crystalline PtW on amorphous HfSiO4 with 7 O/nm² between them by ML-r2SCAN (remark: a learned potential made the glass) => rigid work of separation 1.19 J m⁻²